| Formula | Space group | Functional | Remark | Result |
|---|---|---|---|---|
| junction between SrGe0.25Sn0.75O3 and SrSnO3, strained to LSAT (001) | - | an ML model of a dielectric-dependent hybrid + spin-orbit coupling | this method failed a lab check | electron barrier from the first layer into the second 0.25 eV |
| Zn3Ge2O7 | Ama2, No. 40 | ML-DFT-r2SCAN | - | static dielectric constant 7.8 |